Within ML-HSE, BaPt2Si4 (I4/mmm) is found to have an estimated band gap of 0.00 eV. Within ML-HSE06 with spin-orbit coupling, NiGaSb (R-3m) is found to have an estimated band gap of 0.00 eV. Within ML-HSE, MgSc4Al6O16 (C2) is found to have an estimated band gap of 6.14 eV. ordered Ba0.5Ca0.5F2 (P4/mmm) was studied in ML-HSE, where its estimated band gap equals 8.48 eV. CuMgAs2O7 (C2) was studied in ML-HSE, where its estimated band gap equals 4.02 eV. ZrTi3GeTe8 (P1) was studied in ML-HSE, where its estimated band gap equals 0.04 eV. Within ML-HSE, Cu2HgSiTe4 (I-4) is found to have an estimated band gap of 1.03 eV. BaAs2S4 (P21/c) was studied in ML-HSE, where its estimated band gap equals 2.40 eV. Tl3K(SeO3)2 (P-3m1) was studied in ML-HSE, where its estimated band gap equals 4.04 eV. Within ML-HSE, Tl2Tc2Cl7O2F (Pmmn) is found to have an estimated band gap of 2.01 eV. Within ML-HSE, Mg7Zn6Cd5Te18 (Cc) is found to have an estimated band gap of 2.37 eV. Cs2Cu3CaF12 (C2/m) was studied in ML-HSE, where its estimated band gap equals 0.00 eV. Within ML-HSE, Bi2I2TeSe5 (Pm) is found to have an estimated band gap of 1.22 eV. Within ML-HSE, TlTbSe2 (Cm) (remark: 4f levels left out) is found to have an estimated band gap of 1.72 eV. C20H36PdS8 (P-1) was studied in ML-HSE, where its estimated band gap equals 1.13 eV. NbGa3Sb2Se4 (Pm) was studied in ML-HSE, where its estimated band gap equals 0.74 eV.